Estimates for ideal, clean interfaces

| Compound | Functional | Remark | Work of separation [J/m²] |
|---|---|---|---|
| RbHoS₂ (0001)/CaF₂ (111) | ML-predicted r2SCAN+rVV10 | - | 0.16 |
| LaOBr (001)/Zn₂SnO₄ (001) [spinel (100)] | ML-predicted r2SCAN+rVV10 | - | 0.33 |
| LaCd (100)/InBO₃ (101̄4) | ML-predicted r2SCAN+rVV10 | this method failed a lab check: work of separation | 2.7 |
| VN (100)/PdAs₂ (110) | ML-predicted r2SCAN+rVV10 | - | 1.21 |
| TiIr₃ (100)/V₈N (110) | ML-predicted r2SCAN+rVV10 | - | 5.88 |
| PdTe₂ (0001)/PtSn (101̄1) | ML-predicted r2SCAN+rVV10 | - | 1.45 |
| Cu (111)/SiO₂ (001) [I4̄2d] | ML-predicted r2SCAN+rVV10 | this method failed a lab check: work of separation | 1.43 |
| Fm-3m Pt(111) on C2/c SrGa4O7(100) | ML-predicted r2SCAN+rVV10 | this method failed a lab check: work of separation | 2.09 |
| Bi₄Se₃ (0001)/Ag₃PS₄ (010) | ML-predicted r2SCAN+rVV10 | this method failed a lab check: work of separation | 0.36 |
| film of Pt₃Sn (111) on NiGe (011) (MnP type) | ML-predicted r2SCAN+rVV10 | this method has passed no lab check, and failed one on pairs that react | 2.59 |
| Fe (110)/CaZrO₃ (001) | ML-predicted r2SCAN+rVV10 | this method failed a lab check: work of separation | 1.73 |
| Pnma MoGe2(001) on R-3m KYS2(0001) | ML-predicted r2SCAN+rVV10 | this method failed a lab check: work of separation | 0.47 |
| NiAl (110)/LaS (100) | ML-predicted r2SCAN+rVV10 | - | 1.86 |
| cubic GeTe (110)/NdScO₃ (001) | ML-predicted r2SCAN+rVV10 | - | 1.02 |
| InS (010)/TlBiS₂ (101̄4) | ML-predicted r2SCAN+rVV10 | - | 1.11 |
| Nb₃Au (100)/TmMg (110) | ML-predicted r2SCAN+rVV10 | - | 3.14 |
| film of Rh (001) on WC-terminated W₂C (110) (ζ-Fe2N type) | ML-predicted r2SCAN+rVV10 | this method has passed no lab check, and failed one on pairs that react | 5.17 |
| Tb (0001)/WN (101̄0) | ML-predicted r2SCAN+rVV10 | - | 3.5 |
| C2/m Ni3Sn4(100) on Fm-3m Rh(100) | ML-predicted r2SCAN+rVV10 | - | 3.56 |
| MnSb (101̄0)/MgRh₂O₄ (100) | ML-predicted r2SCAN+rVV10 | this method failed a lab check: work of separation | 2.98 |
| YAlO₃ (100)/AlInAs₂ (100) [zincblende (110)] | ML-predicted r2SCAN+rVV10 | - | 0.95 |
| PdSi (011)/tetragonal MoO₂ (100) | ML-predicted r2SCAN+rVV10 | - | 1.41 |
| SmSI (0001)/Na₂Se (111) | ML-predicted r2SCAN+rVV10 | - | 0.29 |
| NiCl₂ (0001)/Ba₄Ta₂O₉ (101̄0) | ML-predicted r2SCAN+rVV10 | - | 0.25 |
| TiSe (101̄0)/Ir (100) | ML-predicted r2SCAN+rVV10 | - | 3.62 |
| TiSi₂ (010) [Cmcm]/CoPt (001) | ML-predicted r2SCAN+rVV10 | - | 4.98 |
| Bi₂Te₂S (0001)/RbTmO₂ (0001) | ML-predicted r2SCAN+rVV10 | - | 0.33 |
| MoP (0001)/Pd (111) | ML-predicted r2SCAN+rVV10 | - | 4.74 |
| Ti₃Ge (110)/Pt₂Si (101) | ML-predicted r2SCAN+rVV10 | - | 3.23 |
| P42/mnm V8N(100) on F-43m BeTe(100) | ML-predicted r2SCAN+rVV10 | this method failed a lab check: work of separation | 2.62 |
| P6/mmm NbAu2(10-11) on I4/mmm Pt2Si(112) | ML-predicted r2SCAN+rVV10 | - | 3.13 |
| ScAlN₂ (010) [wurtzite (10-10)]/NdGaO₃ (001) | ML-predicted r2SCAN+rVV10 | - | 1.94 |